Estimates for ideal, clean interfaces

Task: estimate the ML-predicted r²SCAN+rVV10 result for Cmce CoGe2(110) on 6H SiC(0001)B (remark: this method failed a lab check: work of separation).
Answer: work of separation 3.29 J/m²

Q: What does ML-predicted r²SCAN+rVV10 give for F-43m InP(110) with a Cmcm CaTi2O4(001) overlayer (remark: this method failed a lab check: work of separation)?
A: The work of separation is 1.11 J/m².

Q: What does ML-predicted r²SCAN+rVV10 give for I4/mmm TiH2(101) with an I41/amd YSi2(001) overlayer?
A: The work of separation is 2.03 J/m².

Q: What does ML-predicted r²SCAN+rVV10 give for P-3m1 SiTe2(01-11) on P42/mnm IrO2(100)?
A: The work of separation is 1.97 J/m².

Q: What does ML-predicted r²SCAN+rVV10 give for Fm-3m InTe(100) with a Fm-3m ThGe(100) overlayer?
A: The work of separation is 1.23 J/m².

Q: What does ML-predicted r²SCAN+rVV10 give for Im-3m Li(110) on Pm-3n Nb3Te(111)?
A: The work of separation is 1.86 J/m².

Q: What does ML-predicted r²SCAN+rVV10 give for Fm-3m SrO(100) with a Cmce KO(110) overlayer?
A: The work of separation is 0.43 J/m².

Q: What does ML-predicted r²SCAN+rVV10 give for P63/mmc ZrNi3(0001) with a P42/mnm CrO2(101) overlayer?
A: The work of separation is 3.11 J/m².

Q: What does ML-predicted r²SCAN+rVV10 give for Pn-3m SiC2N4(110) with a Fm-3m NaI(100) overlayer?
A: The work of separation is 0.18 J/m².

Task: estimate the ML-predicted r²SCAN+rVV10 result for Fd-3m Bi2Ru2O7(100) on I4/m XeIF7(001) (remark: this method failed a lab check: work of separation).
Answer: work of separation 0.65 J/m²

Task: estimate the ML-predicted r²SCAN+rVV10 result for Pnma Sr2Ge(001) with a C2/c Cu6Sn5(110) overlayer (remark: this method failed a lab check: work of separation).
Answer: work of separation 1.5 J/m²

Q: What does ML-predicted r²SCAN+rVV10 give for Pca21 CoAsS(100) with a Fd-3m MgAl2O4(100) overlayer?
A: The work of separation is 1.54 J/m².